Rough figures, taken from calculations and perturbed at random

| crystal | symmetry | case | method | binding energy (positive if they attract) (C_N(0) + Sc_Ga(0) → C_N–Sc_Ga(0)) [eV] |
|---|---|---|---|---|
| wurtzite GaN | P63mc, hexagonal | C–Sc defect pair (CN–ScGa) | approximate HSE06 hybrid DFT | 0.31 |